Surrogate-model predictions

Task: estimate the ML-predicted hybrid DFT (HSE06) result for a Se–O defect pair (Se_Si–O_i) in 4H-carborundum.
Answer: binding energy (positive if they attract) (Fermi level at mid-gap) 0.86 eV

Q: What does ML-DFT (r2SCAN) give for W_i migration in orthorhombic disilicon dinitride oxide (+1 charge state)?
A: The migration barrier is 0.78 eV.

Task: estimate the surrogate hybrid DFT (HSE06) result for a Ga–Ni defect pair (Ga_Al–Ni_Al) in sapphire (aluminium oxide).
Answer: binding energy (positive if they attract) (between neutral defects) -0.02 eV

Task: estimate the ML-predicted hybrid DFT (HSE06) result for Be on Hf's site next to interstitial vanadium (V, which isn't a vacancy) in HfO2 (Pca21).
Answer: binding energy (positive if they attract) (Be_Hf(-2) + vanadium_i(+1) → Be_Hf–vanadium_i(-1)) 1.64 eV